Rough figures, taken from calculations and perturbed at random

[approximate r2SCAN] SnO, interstitial He in charge state 0, tetragonal: migration energy (within the (0 0 1) plane) = 0.41 eV
[approximate r2SCAN] cubic BN, +3 state of interstitial Al: diffusion barrier (in all three dimensions) = 2.04 eV
[approximate HSE06] bixbyite Sc2O3, Sn atom at an interstitial site carrying total charge 0: migration barrier (in all three dimensions) = 1.99 eV
[approximate r2SCAN] InGaZnO4 [P2/m], migration of interstitial Na, ordered crystalline, charge +1: migration barrier (along [0 1 0]) = 0.47 eV
[approximate r2SCAN] TiC, vacancy-mediated Pd_Ti (V_Ti partner), rock-salt (remark: The search reached its limit of time before it had tried every likely hop, so a lower path is likelier than usual; The C atoms round a vacancy of Ti can bond to each other in many ways, of which a search meets only some): rate-limiting migration barrier (in all three dimensions) = 6.58 eV
[approximate r2SCAN] ZrSiO4 [I41/amd], interstitial Cu diffusion, zircon-type, charge +2, unpaired electrons: 1: migration barrier (along [0 0 1]) = 0.03 eV
[approximate r2SCAN] MgO, B interstitial in the -1 charge state, rock-salt, unpaired electrons: 2: diffusion barrier (in all three dimensions) = 3.57 eV
[approximate r2SCAN] Si, diffusing He interstitials in the 0 charge state, diamond-cubic: migration energy (in all three dimensions) = 1.51 eV
[approximate r2SCAN] AlAs [F-43m], migration of interstitial Hf, zinc-blende, charge +1, unpaired electrons: 3 (remark: If the spin changes on the way, to 1 unpaired electrons, the barrier in r2SCAN could be as low as 1.39 eV): migration barrier (in all three dimensions) = 2.05 eV
[approximate r2SCAN] bulk 2H-MoS2, N_i carrying total charge 0, unpaired electrons: 1: migration enthalpy (within the (0 0 1) plane) = 2.23 eV
[approximate r2SCAN] Si2N2O [Cmc21], interstitial boron diffusion, orthorhombic, charge +3: energy barrier for diffusion (excluding formation) (along [0 0 1]) = 1.23 eV
[approximate HSE06] zinc-blende GaSb, Cu_int in charge state +1: rate-limiting migration barrier (in all three dimensions) = 0.24 eV
[approximate r2SCAN] BeO, Hf on interstitial sites in the +2 charge state, wurtzite: activation energy for migration (within the (0 0 1) plane) = 2.27 eV
[approximate HSE06] WS2, +1 state of Fe in interstitial configuration, bulk 2H, unpaired electrons: 3: energy barrier for diffusion (excluding formation) (within the (0 0 1) plane) = 0.37 eV
[approximate HSE06] rutile TiO2, In interstitial in the +3 charge state (remark: In r2SCAN a form with the displaced host atom further from the guest, or the host further rearranged, lies up to 0.5 eV below the lowest compact form): long-range migration barrier (in all three dimensions) = 0.55 eV
[approximate r2SCAN] SiC [P63mc], Ga_int(+3), 4H: migration barrier (within the (0 0 1) plane) = 1.59 eV
[approximate r2SCAN] SiO2, N_O–V_O pair, q = +1, α-quartz (remark: r2SCAN's barrier changed by -0.33 eV from the smaller supercell to the larger, so it may not be converged in the cell's size; In r2SCAN a form with the empty site further from the guest, or the host further rearranged, lies up to 1.1 eV below the lowest compact form; The r2SCAN search in 72 sites also met a path whose top is at only about 3.4 eV): energy barrier for diffusion (excluding formation) (in all three dimensions) = 4.11 eV
[approximate HSE06] Ge [Fd-3m], interstitially diffusing As in the 0 charge state, diamond-cubic, unpaired electrons: 1: diffusion barrier (in all three dimensions) = 0.2 eV
[approximate HSE06] α-Al2O3, N interstitial with charge +3 (remark: r2SCAN's barrier changed by +0.36 eV from the smaller supercell to the larger, so it may not be converged in the cell's size): migration barrier (in all three dimensions) = 4.1 eV